Surrogate-model predictions

With ML-estimated r2SCAN+rVV10, we obtain for the SrTl(110)/YSi(001) interface a work of separation of 1.27 J m⁻².
With ML-estimated r2SCAN+rVV10, we obtain for the V6C5(0001)/Mg3NF3(100) interface (remark: this method failed a lab check: work of separation) a work of separation of 1.15 J m⁻².